Rough figures, taken from calculations and perturbed at random.

Question: For the Gd/In2AsP(001) interface (remark: this method failed a lab check: a barrier's change between two contacts on one III–V crystal; this method failed a lab check: a barrier's change between two nitrides or other such compounds on Si or Ge; 4f levels left out), what is the Schottky barrier to the valence band in approximate r2SCAN with HSE06 band edges? Answer: 0.75 eV.
With exchange and correlation described by approximate r2SCAN+rVV10 with HSE06 band edges, the Schottky barrier to the valence band for P6/mmm TaB2(10-11) on I41/amd GdVO4(110) (remark: this method failed a lab check: a barrier's change between two metals on one substrate; 4f levels left out) is 4.31 eV.
The entry for CuBSe2(101) covered by TaN(10-11) (P-62m) (remark: this method failed a lab check: a barrier's change between two metals on one substrate) records the approximate r2SCAN+rVV10 with HSE06 band edges Schottky barrier to the valence band as 0.73 eV.
Note on the Zr2Ga/GaN(0001) interface (remark: this method failed its lab check): Schottky barrier to the valence band with approximate r2SCAN with HSE06 band edges is 3.51 eV.
Evaluating the Schottky barrier to the valence band for the Hf2Ga3/Si(100) interface (remark: this method failed its lab check) with approximate r2SCAN with HSE06 band edges gives 0.8 eV.
Note that the approximate r2SCAN with HSE06 band edges Schottky barrier to the valence band for the a-Al2O3/crystalline Mo3NbN4 interface, with 4.5 O/nm² at the interface (remark: a learned potential made the glass; doubtful) is 3.22 eV.
With the approximate r2SCAN+rVV10 with HSE06 band edges functional, the Schottky barrier to the valence band for Pt(111)/monolayer BiOCl (remark: this method failed a lab check: a barrier's change between two contacts, against spectra) works out to about 2.91 eV.
With approximate r2SCAN with HSE06 band edges, the Schottky barrier to the valence band for crystalline ScTaC2 on amorphous Al2O3 with 2 O/nm² between them (remark: a learned potential made the glass; doubtful) is 4.95 eV.
Based on approximate r2SCAN+rVV10 with HSE06 band edges, the Schottky barrier to the valence band for WSi2(110)/monolayer GeS (remark: the sheet didn't stay whole; this method failed a lab check: a barrier's change between two contacts, against spectra) is estimated at 1.0 eV.
For the Schottky barrier to the valence band of GeSe(100) covered by TiN(100) (remark: this method failed a lab check: a barrier's change between two metals on one substrate), approximate r2SCAN+rVV10 with HSE06 band edges yields 1.02 eV.
Based on approximate r2SCAN with HSE06 band edges, the Schottky barrier to the valence band for the ZrSi2/Si(110) interface, with interfacial S (remark: this method failed its lab check) is estimated at about 0.35 eV.
We consider Pt2Si on 6H-SiC(0001) (remark: this method failed its lab check), for which the approximate r2SCAN with HSE06 band edges Schottky barrier to the valence band is 1.0 eV.
